These calculated values have been blurred a little, so none is exact

formula & space group & system & functional & remark & result \\
\hline
4H-SiC & - & sulfur in place of one carbon atom next to a hydrogen interstitial & approximate HSE06 & S_C–H_i(+3) is lower with its parts further apart & pair binding energy (S_C(+2) + H_i(+1) → S_C–H_i(+3)) -0.59 eV \\
HfZrO4 & Pc & complex of substitutional C on the O site and Sr substituting for Hf at nearest-neighbour separation, an ordered alloy & approximate HSE06 & C_O–Sr_Hf(+4) may not be converged; the host may rearrange around C_O(+4) & binding energy when E_F lies at mid-gap 1.67 eV \\
tetragonal SrTiO3 & - & Al_Ti-F_O pair & approximate HSE06 & sensitive to the host's soft mode; the perfect host can distort, which the reference lacks & association energy for Al_Ti(0) + F_O(+1) → Al_Ti–F_O(+1) 0.22 eV \\
zircon, ZrSiO4 & - & Al on Si's site next to P on Si's site & approximate HSE06 & some electrons of P_Si(-3) may be the host's own & pair binding energy for a Fermi level at the host's own trapped electron's level -0.34 eV \\
diamond-cubic Ge & Fd-3m & B on Ge's site next to S on Ge's site & approximate HSE06 & - & binding energy evaluated at the valence band's top 0.71 eV \\
ferroelectric orthorhombic HfO2 & - & Sr occupying one Hf site immediately neighbouring C at a site normally held by O & approximate HSE06 & C_O–Sr_Hf(+5) has rearranged away from the named sites; C_O–Sr_Hf(+5) may not be converged; the host may rearrange around C_O(+6); C_O(+6) may not be converged & binding energy (attraction positive) for C_O(+6) + Sr_Hf(-1) → C_O–Sr_Hf(+5) 1.92 eV \\
β-Si3N4 & - & carbon replacing a silicon atom next to an O_N substitution & approximate HSE06 & the host may rearrange around O_N(0) & pair binding energy at total charge 0 2.91 eV \\
cubic BAs & - & Si_As-H_i pair & approximate HSE06 & - & E_B (neutral) 2.15 eV \\
beta-Ga2O3 & - & substitutional Hf on the Ga sublattice beside Al on the Ga site & approximate HSE06 & - & binding energy of the pair in charge state +1 -0.51 eV \\
rutile GeO2 & - & fluorine substituting for oxygen paired with antimony on the germanium site & approximate HSE06 & - & energy released by the reaction F_O(+1) + Sb_Ge(+1) → F_O–Sb_Ge(+2) -0.54 eV \\
wurtzite GaN & P63mc & Ga vacancy as a nearest neighbour of the Fe-on-Ga substitution & approximate HSE06 & - & binding energy (positive if they attract) (Fe_Ga(0) + v_Ga(-3) → Fe_Ga–v_Ga(-3)) 0.53 eV \\
monoclinic ZrO2 & - & N-on-O substitution in the first coordination shell of a single Ti atom replacing Zr & approximate HSE06 & - & energy gain upon N_O(+4) + Ti_Zr(0) → N_O–Ti_Zr(+4) 1 eV \\
bixbyite Sc2O3 & - & one Mg atom in place of a host Sc atom immediately neighbouring a vacant Sc site & approximate HSE06 & - & charge-conserving binding energy for Mg_Sc(-1) + v_Sc(0) → Mg_Sc–v_Sc(-1) 0.77 eV \\
zinc-blende GaAs & F-43m & nearest-neighbor pair of selenium at an arsenic site and carbon replacing an arsenic atom & approximate HSE06 & - & binding energy evaluated at the conduction band's bottom 0.32 eV \\
diamond cubic Si & Fd-3m & 1NN complex of Se on the Si sublattice with the S_Si substitutional defect & approximate HSE06 & - & binding energy with pair and constituents neutral 2.28 eV \\
α-quartz SiO2 & P3221 & S on O's site next to a vacancy of Si & approximate HSE06 & S_O–v_Si(-4) may not be converged; v_Si(-4) may not be converged & equilibrium binding energy at the conduction band's bottom 1.46 eV \\